Approximate values: calculated results with some random noise added.

Result for vacancy-mediated scandium diffusion on the aluminum sublattice in aluminum nitride (AlN) (#186, wurtzite, q = -3), approximate HSE06 level, highest saddle-point energy for solute jumps: 1.48 eV.
For the highest saddle-point energy for solute jumps of P migration by the vacancy mechanism in Ge (Fd-3m, diamond-cubic, on Ge's site, paired with a vacancy of Ge, charge -1) (remark: At the lowest form or the saddle a carrier is only weakly bound, and spreads over much of the supercell), approximate HSE06 yields 1.2 eV.
Note that the approximate HSE06 highest saddle-point energy for solute jumps for vacancy-mediated sulfur diffusion on the oxygen sublattice in tin dioxide (SnO2) (#136, rutile, q = +2) is about 2.02 eV.
Estimated highest saddle-point energy for solute jumps for vacancy-mediated zirconium diffusion on the indium sublattice in indium oxide (In2O3) (#206, bixbyite, q = -2) (approximate HSE06): about 2.9 eV.
In approximate r2SCAN, the highest saddle-point energy for solute jumps associated with vacancy-mediated chlorine diffusion on the oxygen sublattice in titanium dioxide (TiO2) (#136, rutile, q = +3) is 0.3 eV.
For a system consisting of vacancy-mediated titanium diffusion on the tungsten sublattice in tungsten (W) (#229, bcc), the approximate r2SCAN highest saddle-point energy for solute jumps is about 0.6 eV.
The approximate r2SCAN functional places the highest saddle-point energy for solute jumps for vacancy-mediated arsenic diffusion on the nitrogen sublattice in gallium nitride (GaN) (#186, wurtzite, q = +1) at about 3.53 eV.
